Pt3Sn(111) on LiYF4(112) (scheelite structure) was studied in ML-r2SCAN+rVV10 with HSE06 band edges, where its n-type Schottky barrier height equals 4.7 eV.
Cu(111) on LaOCl(001) (matlockite structure) was studied in ML-r2SCAN+rVV10 with HSE06 band edges, where its n-type Schottky barrier height equals 1.8 eV.
Within ML-r2SCAN+rVV10 with HSE06 band edges, Al(001) on LaPO4(001) (monazite structure) is found to have an n-type Schottky barrier height of 2.6 eV.
Within ML-r2SCAN+rVV10 with HSE06 band edges, the Re (0001)–zircon-structured YPO4 (100) interface is found to have an n-type Schottky barrier height of 3.6 eV.
Bi(0001) on ZnO(11−20) (wurtzite structure) was studied in ML-r2SCAN+rVV10 with HSE06 band edges, where its n-type Schottky barrier height equals 0.3 eV.
Within ML-r2SCAN+rVV10 with HSE06 band edges, the Bi (0001)–orthorhombic perovskite-structured SrSnO3 (001) interface is found to have an n-type Schottky barrier height of 0.4 eV.
Within ML-r2SCAN+rVV10 with HSE06 band edges, the Ta (110)–wurtzite-structured ZnO (10−10) interface is found to have an n-type Schottky barrier height of -0.3 eV.
Within ML-r2SCAN+rVV10 with HSE06 band edges, the Cu3Au (111)–monoclinic tungsten trioxide-structured WO3 (010) interface is found to have an n-type Schottky barrier height of 0.0 eV.
the Zn (0001)–orthorhombic perovskite-structured YAlO3 (010) interface was studied in ML-r2SCAN+rVV10 with HSE06 band edges, where its n-type Schottky barrier height equals 3.5 eV.
the Zr (0001)–ZrO2 (210) (polar orthorhombic hafnia type) interface was studied in ML-r2SCAN+rVV10 with HSE06 band edges, where its n-type Schottky barrier height equals 1.1 eV.
Within ML-r2SCAN+rVV10 with HSE06 band edges, the Bi (0001)–scheelite-structured LiYF4 (101) interface is found to have an n-type Schottky barrier height of 4.2 eV.
Ba(110) on MgWO4(−111) (wolframite structure) was studied in ML-r2SCAN+rVV10 with HSE06 band edges, where its n-type Schottky barrier height equals 0.4 eV.
Within ML-r2SCAN+rVV10 with HSE06 band edges, Ta(110) on LiF(001) (rock salt structure) is found to have an n-type Schottky barrier height of 5.0 eV.
Within ML-r2SCAN+rVV10 with HSE06 band edges, the RuAl (110)–thortveitite-structured Sc2Si2O7 (111) interface is found to have an n-type Schottky barrier height of 2.2 eV.
the Au (001)–rock salt-structured SrO (001) interface was studied in ML-r2SCAN+rVV10 with HSE06 band edges, where its n-type Schottky barrier height equals 3.0 eV.
the Mo (110)–ilmenite-structured MgTiO3 (10−14) interface was studied in ML-r2SCAN+rVV10 with HSE06 band edges, where its n-type Schottky barrier height equals 0.9 eV.
the Y (0001)–wurtzite-structured GaN (10−10) interface was studied in ML-r2SCAN+rVV10 with HSE06 band edges, where its n-type Schottky barrier height equals 1.0 eV.
the NiAl (110)–Al2O3 (100) (β-gallia type) interface was studied in ML-r2SCAN+rVV10 with HSE06 band edges, where its n-type Schottky barrier height equals 2.8 eV.
Within ML-r2SCAN+rVV10 with HSE06 band edges, the Ag (001)–SiO2 (001) (α-cristobalite type) interface is found to have an n-type Schottky barrier height of 3.4 eV.
Within ML-r2SCAN+rVV10 with HSE06 band edges, the Al (111)–rock salt-structured KCl (001) interface is found to have an n-type Schottky barrier height of 2.7 eV.
the Cu (111)–orthorhombic perovskite-structured LaScO3 (100) interface was studied in ML-r2SCAN+rVV10 with HSE06 band edges, where its n-type Schottky barrier height equals 2.4 eV.
the Pd (001)–Li-terminated γ-LiAlO2-structured LiAlO2 (101) interface was studied in ML-r2SCAN+rVV10 with HSE06 band edges, where its n-type Schottky barrier height equals 3.2 eV.
Within ML-r2SCAN+rVV10 with HSE06 band edges, the Ga (010)–HfO2 (111) (baddeleyite type) interface is found to have an n-type Schottky barrier height of 1.7 eV.
RuAl(110) on Ta2O5(100) (B-type pentoxide structure) was studied in ML-r2SCAN+rVV10 with HSE06 band edges, where its n-type Schottky barrier height equals 1.0 eV.
Within ML-r2SCAN+rVV10 with HSE06 band edges, the Ce (111)–bixbyite-structured Sc2O3 (110) interface is found to have an n-type Schottky barrier height of 1.2 eV.
the CuZn (110)–fluorite-structured SrF2 (110) interface was studied in ML-r2SCAN+rVV10 with HSE06 band edges, where its n-type Schottky barrier height equals 3.9 eV.
Within ML-r2SCAN+rVV10 with HSE06 band edges, the Cu (111)–sinoite-structured Si2N2O (110) interface is found to have an n-type Schottky barrier height of 4.3 eV.
the Au (111)–orthorhombic perovskite-structured LaInO3 (001) interface was studied in ML-r2SCAN+rVV10 with HSE06 band edges, where its n-type Schottky barrier height equals 2.2 eV.
Cu3Au(111) on MgWO4(−111) (wolframite structure) was studied in ML-r2SCAN+rVV10 with HSE06 band edges, where its n-type Schottky barrier height equals 0.8 eV.
Within ML-r2SCAN+rVV10 with HSE06 band edges, the Na (110)–Sn-terminated orthorhombic perovskite-structured CaSnO3 (010) interface is found to have an n-type Schottky barrier height of 0.3 eV.
Within ML-r2SCAN+rVV10 with HSE06 band edges, NiAl(110) on Y2SiO5(001) (X2 oxyorthosilicate structure) is found to have an n-type Schottky barrier height of 3.0 eV.
Within ML-r2SCAN+rVV10 with HSE06 band edges, CuZn(110) on Si3N4(10−10) (α-silicon nitride structure) is found to have an n-type Schottky barrier height of 4.0 eV.